Approximate values from a learned model (not calculations).

Q: What does ML-r2SCAN, quasi-harmonic to first order give for Li8NbGa2GeP2 (R-3m)?
A: The α_V/3 at 300 K (r2SCAN) is 24 ppm/K.

Q: What does ML-r2SCAN, quasi-harmonic to first order give for orthorhombic Ga5Sr3 (#63)?
A: The α_V/3 at 300 K (r2SCAN) is 18 ppm/K.

Q: What does ML-r2SCAN, quasi-harmonic to first order give for H21C18SN2O5 (Pc)?
A: The α_V/3 at 300 K (r2SCAN) is 21 ppm/K.

Task: estimate the ML-r²SCAN result for monoclinic TaInO4 (#13).
Answer: direction-averaged coefficient of linear thermal expansion (CLTE) at 300 K 4 ppm/K

Task: estimate the ML-r2SCAN, quasi-harmonic to first order result for monoclinic ZrHfNaN3 (#12).
Answer: α_V/3 at 300 K (r2SCAN) 9 ppm/K

Task: estimate the ML-r²SCAN result for orthorhombic Al2Ba2O5 (#46).
Answer: direction-averaged coefficient of linear thermal expansion (CLTE) at 300 K 11 ppm/K

Task: estimate the ML-r2SCAN+rVV10, quasi-harmonic to first order result for rhombohedral GeSe (#160).
Answer: α_V/3 at 300 K (r2SCAN) 12 ppm/K

Q: What does ML-r2SCAN, quasi-harmonic to first order give for orthorhombic Ir2Ta (#71)?
A: The α_V/3 at 300 K (r2SCAN) is 7 ppm/K.

Q: What does ML-r2SCAN, quasi-harmonic to first order give for tetragonal TiLaN2 (#123)?
A: The α_V/3 at 300 K (r2SCAN) is 10 ppm/K.

Q: What does ML-r²SCAN give for tetragonal Ni14FeTi (#123)?
A: The direction-averaged coefficient of linear thermal expansion (CLTE) at 300 K is 11 ppm/K.

Task: estimate the ML-r2SCAN, quasi-harmonic to first order result for monoclinic Y5Lu3O12 (#3).
Answer: α_V/3 at 300 K (r2SCAN) 6 ppm/K

Q: What does ML-r²SCAN give for tetragonal Fe2SmGe2 (#139)?
A: The direction-averaged coefficient of linear thermal expansion (CLTE) at 300 K is 11 ppm/K.

Task: estimate the ML-r²SCAN result for cubic Al3InP4 (#215).
Answer: direction-averaged coefficient of linear thermal expansion (CLTE) at 300 K 4 ppm/K

Q: What does ML-r2SCAN, quasi-harmonic to first order give for tetragonal GeRhP (#129)?
A: The α_V/3 at 300 K (r2SCAN) is 9 ppm/K.

Task: estimate the ML-r2SCAN, quasi-harmonic to first order result for cubic GaCr3V3Ge (#206).
Answer: α_V/3 at 300 K (r2SCAN) 12 ppm/K

Task: estimate the ML-r2SCAN, quasi-harmonic to first order result for trigonal Ta2Zn4O9 (#165).
Answer: α_V/3 at 300 K (r2SCAN) 9 ppm/K

Task: estimate the ML-r²SCAN result for PdP2O4 (P42/mbc).
Answer: direction-averaged coefficient of linear thermal expansion (CLTE) at 300 K 12 ppm/K

Task: estimate the ML-r²SCAN result for hexagonal Y3InP2Pd3 (#189).
Answer: direction-averaged coefficient of linear thermal expansion (CLTE) at 300 K 13 ppm/K

Q: What does ML-r²SCAN give for hexagonal Sr3SbAs2 (#189)?
A: The direction-averaged coefficient of linear thermal expansion (CLTE) at 300 K is 14 ppm/K.

Q: What does ML-r2SCAN+rVV10, quasi-harmonic to first order give for Y3AgSnSe7 (P63)?
A: The α_V/3 at 300 K (r2SCAN) is 12 ppm/K.

Task: estimate the ML-r²SCAN result for Co3Te4 (P63/m).
Answer: direction-averaged coefficient of linear thermal expansion (CLTE) at 300 K 14 ppm/K

Q: What does ML-r2SCAN, quasi-harmonic to first order give for Lu2Si2O7 (P21/c)?
A: The α_V/3 at 300 K (r2SCAN) is 2 ppm/K.

Task: estimate the ML-r²SCAN result for HfGe2 (Pnma).
Answer: direction-averaged coefficient of linear thermal expansion (CLTE) at 300 K 10 ppm/K

Task: estimate the ML-r2SCAN+rVV10 result for monoclinic Cu6FeGe3Te8Se2 (#8).
Answer: direction-averaged coefficient of linear thermal expansion (CLTE) at 300 K 10 ppm/K